Estimated by a model fitted to DFT

crystal; system; functional; migration barrier [eV]
wurtzite GaN; Ni–vacancy pair moving on the Ga sublattice, triply negative; surrogate DFT-r2SCAN; 1.99